Rough figures, taken from calculations and perturbed at random.

Note on a hydrogen interstitial adjacent to a substitutional fluorine impurity at the oxygen site in cubic O3Y2: E_bind for (F_O–H_i)[0] formed from F_O[+1] + H_i[-1] (positive if bound) with approximate HSE is about 0.8 eV.
Method: approximate PBE0; property: E_bind for (Hf_La–N_O)[+3] formed from Hf_La[+1] + N_O[+2] (positive if bound); structure: a substitutional nitrogen impurity at the oxygen site adjacent to a substitutional hafnium impurity at the lanthanum site in hexagonal La2O3 (remark: the host may rearrange around N_O(+2)); value: about 0.50 eV.
For the oxygen self-interstitial adjacent to a substitutional sulfur impurity at the oxygen site in monoclinic Ga2O3 (remark: S_O–O_i(+2) has rearranged away from the named sites), the E_bind for (S_O–O_i)[+2] formed from S_O[+2] + O_i[0] (positive if bound) expected from approximate PBE0 is about 3.73 eV.
For a system consisting of a substitutional zinc impurity at the indium site adjacent to a substitutional silicon impurity at the indium site in bixbyite In2O3 (remark: the host may rearrange around Si_In–Zn_In(+2); the host may rearrange around Zn_In(+1)), the approximate HSE E_bind for Fermi level at the host's own trapped hole's level (positive if bound) is about 0.55 eV.
